Machine-learning estimates, not calculations

## cubic Al(100) on orthorhombic FeSe2(101)
surrogate r2SCAN+rVV10 results
remark: this method failed a lab check: work of separation
interface separation energy: 1.1 J/m2

## cubic TiIr3(110) on cubic LaRh2(110)
surrogate r2SCAN+rVV10 results
interface separation energy: 4.9 J/m2

## PtSi(210)/Mo(110) interface
surrogate r2SCAN+rVV10 results
remark: this method has passed no lab check, and failed one on pairs that react
work of interfacial separation per unit area: 3.6 J/m2

## tetragonal In(101) on rhombohedral NaErS2(10-14)
surrogate r2SCAN+rVV10 results
remark: this method failed a lab check: work of separation
interface separation energy: 0.6 J/m2

## RhSi(110)/Bi(0001) interface
surrogate r2SCAN+rVV10 results
remark: this method has passed no lab check, and failed one on pairs that react
work of interfacial separation per unit area: 0.9 J/m2

## rhombohedral Zr3O(10-11) on cubic SrTiO3(100)
surrogate r2SCAN+rVV10 results
remark: this method failed a lab check: work of separation
interface separation energy: 2.7 J/m2

## cubic K2SnCl6(111) on tetragonal TbPO4(100)
surrogate r2SCAN+rVV10 results
interface separation energy: 0.5 J/m2

## cubic Ag(110) on cubic Co2MnGe(100)
surrogate r2SCAN+rVV10 results
interface separation energy: 2.9 J/m2

## cubic CoAl(110) on tetragonal CuInSe2(110)
surrogate r2SCAN+rVV10 results
remark: this method failed a lab check: work of separation
interface separation energy: 1.7 J/m2

## cubic FeNi3(111) on cubic Co(100)
surrogate r2SCAN+rVV10 results
interface separation energy: 4.6 J/m2

## Pm-3n Mo3Ga(110) on P63/mmc InSe(0001)
surrogate r2SCAN+rVV10 results
remark: this method failed a lab check: work of separation
interface separation energy: 2.1 J/m2

## hexagonal WC(10-10) on cubic RbCl(100)
surrogate r2SCAN+rVV10 results
remark: this method failed a lab check: work of separation
interface separation energy: 0.3 J/m2

## ThO2(111)/Pt3Sn(111) interface
surrogate r2SCAN+rVV10 results
remark: this method failed a lab check: a work of adhesion's change between two substrates
work of interfacial separation per unit area: 1 J/m2

## rhombohedral GaF3(0001) on trigonal AlPO4(0001)
surrogate r2SCAN+rVV10 results
interface separation energy: 3 J/m2

## Fm-3m ThN(100) on Pm-3m YAg(111)
surrogate r2SCAN+rVV10 results
interface separation energy: 1.9 J/m2

## KCl(001)/Al(111) interface
surrogate r2SCAN+rVV10 results
remark: this method failed a lab check: a work of adhesion's change between two substrates
work of interfacial separation per unit area: 0.3 J/m2

## cubic PdSb2(110) on hexagonal Lu(0001)
surrogate r2SCAN+rVV10 results
interface separation energy: 3.1 J/m2

## P4/mmm TiAl(110) on I4/mmm Pt2Si(100)
surrogate r2SCAN+rVV10 results
interface separation energy: 3.7 J/m2

## orthorhombic Gd3GaO6(110) on trigonal CaCd2Sb2(10-11)
surrogate r2SCAN+rVV10 results
interface separation energy: 0.7 J/m2

## CdF2(110)/TiAl(101) interface
surrogate r2SCAN+rVV10 results
remark: this method failed a lab check: a work of adhesion's change between two substrates
work of interfacial separation per unit area: 2.1 J/m2

## YAlO3(100)/Ce(111) interface
surrogate r2SCAN+rVV10 results
remark: this method failed a lab check: a work of adhesion's change between two substrates
work of interfacial separation per unit area: 1.9 J/m2

## cubic SrMg(111) on trigonal SrGeTeO6(0001)
surrogate r2SCAN+rVV10 results
remark: this method failed a lab check: work of separation
interface separation energy: 1.5 J/m2

## hexagonal PdTe(10-11) on hexagonal TaSi2(0001)
surrogate r2SCAN+rVV10 results
interface separation energy: 2.7 J/m2

## P6/mmm BaAg5(11-21) on I4/m Nb5Te4(110)
surrogate r2SCAN+rVV10 results
interface separation energy: 1.1 J/m2

## Y2O3(110)/CuZn(110) interface
surrogate r2SCAN+rVV10 results
remark: this method failed a lab check: a work of adhesion's change between two substrates
work of interfacial separation per unit area: 1.1 J/m2

## tetragonal CdSnAs2(100) on orthorhombic CaCl2(010)
surrogate r2SCAN+rVV10 results
interface separation energy: 0.3 J/m2

## cubic TiRu(110) on cubic Nb3Sn(110)
surrogate r2SCAN+rVV10 results
interface separation energy: 4.8 J/m2

## cubic YAg(100) on hexagonal WSe2(0001)
surrogate r2SCAN+rVV10 results
remark: this method failed a lab check: work of separation
interface separation energy: 1.3 J/m2

## cubic Au(110) on monoclinic HfTe3(001)
surrogate r2SCAN+rVV10 results
interface separation energy: 1.3 J/m2

## Tl(0001) on MgSiN2(100) (β-NaFeO2 structure)
surrogate r2SCAN+rVV10 results
remark: this method failed its lab check
work of interfacial separation per unit area: 0.9 J/m2

## Na2O(111)/Mg(0001) interface
surrogate r2SCAN+rVV10 results
remark: this method failed a lab check: a work of adhesion's change between two substrates
work of interfacial separation per unit area: 0.3 J/m2

## P63/mmc Lu(10-10) on Pm-3m TiIr3(110)
surrogate r2SCAN+rVV10 results
interface separation energy: 5.3 J/m2